| Formula | Symmetry | Functional | Predicted least direct gap with spin-orbit coupling [eV] |
|---|---|---|---|
| Ba₂SrO₃ | Immm, orthorhombic | ML-GW (G0W0@HSE06) | 4.3 |
| Gd₂Sn₂O₇ | Fd-3m, cubic | ML-DFT-r2SCAN | 3.5 |
| C₁₆H₂₆Br₄N₂O₈Pt | P-1, triclinic | ML-r2SCAN+rVV10 | 2.1 |
| RaAl₂Te₄ | I422, tetragonal | ML-r2SCAN+rVV10 | 2.0 |
| C₁₃H₈AuN₃Se₂ | C2/m, monoclinic | ML-r2SCAN+rVV10 | 1.5 |
| TlInGeBr₆ | P2/c, monoclinic | ML-r2SCAN+rVV10 | 2.4 |
| BaCu₂P₂Se₆ | P-1, triclinic | ML-r2SCAN+rVV10 | 1.4 |
| RaTl₄ZnF₁₆ | C2/m, monoclinic | ML-DFT-HSE06 | 3.8 |
| AgPbF₃ | R3c, rhombohedral | ML-DFT-r2SCAN | 3.1 |
| ordered TlYTe₁.₅Se₀.₅ | P3m1, trigonal | ML-r2SCAN+rVV10 | 1.4 |
| In₂SnF₆ | C2/m, monoclinic | ML-DFT-HSE06 | 3.3 |
| SrHfCrS₆ | P-31c, trigonal | ML-DFT-r2SCAN | 0.6 |
| CsPaTeSe₆ | Imma, orthorhombic | ML-DFT-r2SCAN | 0.8 |
| Ta2O5 | Pmmn | ML-DFT-r2SCAN | 3.5 |
| Zn₃SnPoSCl₆ | P1, triclinic | ML-DFT-r2SCAN | 2.3 |
| CaPb(BO₃)₂ | R-3, rhombohedral | ML-DFT-HSE06 | 4.3 |